Surrogate-model predictions for known or invented materials (not first-principles results).

Ti3Ni4Bi4 in I-42m by ML-r2SCAN => vib. free energy (200 K) 8.1 meV per atom
BaIr2(V2O7)2 in P-1 by ML-r2SCAN => vib. free energy (200 K) 62.6 meV per atom
Al2 Cu1 Ge1 In1 S4 in I2_12_12_1 by ML-r2SCAN => vib. free energy (200 K) 20.6 meV per atom
In3ScO6 in P21/m by ML-r2SCAN => vib. free energy (200 K) 51.5 meV per atom
Sc3NiTiS7 in P-1 by ML-r2SCAN => vib. free energy (200 K) 25.2 meV per atom
α-La(IO3)3 by ML-r2SCAN => vib. free energy (200 K) 43.0 meV per atom
In3V2Ga18 in Immm by ML-r2SCAN => vib. free energy (200 K) -5.8 meV per atom
Y2S3 in P-3m1 by ML-r2SCAN+rVV10 => vib. free energy (200 K) 16.5 meV per atom
Na13 Nb4 O17 in P-1 by ML-r2SCAN => vib. free energy (200 K) 44.1 meV per atom
Ag3 As2 Cs3 in R-3m by ML-r2SCAN+rVV10 => vib. free energy (200 K) -31.7 meV per atom
S3 Sc1 Y1 in Pnma by ML-r2SCAN+rVV10 => vib. free energy (200 K) 21.4 meV per atom
Ga1 In1 O3 in R-3 by ML-r2SCAN => vib. free energy (200 K) 56.4 meV per atom
BaNb2WO6 in P21/m by ML-r2SCAN => vib. free energy (200 K) 52.3 meV per atom
BaSeO4 in I41/a by ML-r2SCAN => vib. free energy (200 K) 48.4 meV per atom
Mg2 O7 Sn2 Sr1 in I4/mmm by ML-r2SCAN => vib. free energy (200 K) 52.9 meV per atom
Pt5Se4 in P21/c by ML-r2SCAN => vib. free energy (200 K) 4.9 meV per atom
bismuth trisulfide (Bi2S3) in R-3m by ML-r2SCAN+rVV10 => vib. free energy (200 K) -2.8 meV per atom
Fe4 P2 Sc1 in P4_2/mnm by ML-r2SCAN => vib. free energy (200 K) 27.4 meV per atom
platinum manganese (MnPt) in Fm-3m by ML-r2SCAN => vib. free energy (200 K) 3.9 meV per atom
LaBiO2Cl2 in P4mm by ML-r2SCAN => vib. free energy (200 K) 17.8 meV per atom
Ge1 S9 Si6 Te2 in Cmcm by ML-r2SCAN+rVV10 => vib. free energy (200 K) 30.3 meV per atom
CuV2Te2O10 in P-1 by ML-r2SCAN+U => vib. free energy (200 K) 59.2 meV per atom
Co2 F21 Ga8 in P-43m by ML-r2SCAN+U => vib. free energy (200 K) 30.9 meV per atom
hafnium mononitride (HfN) in Fm-3m by ML-r2SCAN => vib. free energy (200 K) 44.7 meV per atom
Ba2NaY3S7 in Cmce by ML-r2SCAN => vib. free energy (200 K) 9.3 meV per atom
Cd3 Nd1 P3 in P6_3/mmc by ML-r2SCAN => vib. free energy (200 K) -0.4 meV per atom
Ba2 S2 Sn1 Te2 in P2_1/m by ML-r2SCAN+rVV10 => vib. free energy (200 K) -14.0 meV per atom
Ce2 K2 Pu1 Se6 in R3m by ML-r2SCAN+rVV10 => vib. free energy (200 K) -14.1 meV per atom
NaFe3(SeO4)2(OH)6 in R-3m by ML-r2SCAN+U => vib. free energy (200 K) 117.2 meV per atom
Cr5 S8 Tl1 in C2/m by ML-r2SCAN => vib. free energy (200 K) 26.4 meV per atom
In1 Sb1 Se3 in P2_1/m by ML-r2SCAN+rVV10 => vib. free energy (200 K) -13.3 meV per atom
Ga2 Mg1 S6 Si1 in P-1 by ML-r2SCAN => vib. free energy (200 K) 29.4 meV per atom